Estimates, from a fitted model

For each compound: ML-estimated bandgap [electron volts]; ML-estimated Young modulus [GPa]; ML-estimated atomic volume Ω [Å³]; ML-estimated fusion temperature [kelvin]; ML-estimated enthalpy of formation ΔH_f [eV/atom]
LiTmTe2: 1.87 53 28.1 1604 -1.4
Na2TiAg2S4: 2.07 39.1 22.0 1070 -1.0
NdMgBS4 (space group P21/m): 3.02 73 20.0 1367 -1.5
Zn0.4Cd0.6Ga2O4: 3.73 171 11.25 1808 -2.1
Cs2CuCl3.44Br0.56: 2.00 16.0 32.7 688 -1.7
Ca1.2Nd0.8CoO4: 1.58 171 12.09 1863 -2.7
lanthanum orthoantimonate: 3.95 128 14.29 1971 -2.7
Ag2SrSnS4: 1.59 41.0 23.6 1168 -0.9